# Output of a DFT surrogate for known or invented materials

Tl2ThTe3 in C2/m by ML-G0W0 with spin-orbit coupling → predicted band gap 1.76 eV
FeSi4P4 in P1 by ML-GW (G0W0 from r2SCAN) → predicted band gap 1.61 eV
Mg4Hg2CdGa in I4/mcm by ML-HSE06 → predicted band gap 0.00 eV
LiBiGe3Te5 in R3m by ML-HSE06+D3 → predicted band gap 1.01 eV
Mg2TaIrBi2 in Ibam by ML-HSE06 → predicted band gap 0.00 eV
Cs2Li2TiTe4 in P42/mcm by ML-HSE06 → predicted band gap 2.00 eV
Li3ScO3 in P21/c by ML-G0W0 with spin-orbit coupling → predicted band gap 7.41 eV
Sr2NbWO6 in Fm-3m by ML-HSE06 → predicted band gap 0.31 eV
ordered Ca3Al1.75Ga0.25N4 in Imma by ML-HSE06 → predicted band gap 3.09 eV
Sr2CeNpAs4 in P2/m by ML-HSE06 → predicted band gap 0.60 eV
CsCaVO4 in P21/m by ML-HSE06 → predicted band gap 5.58 eV
LaTh2As3 in C2/m by ML-HSE06 → predicted band gap 0.00 eV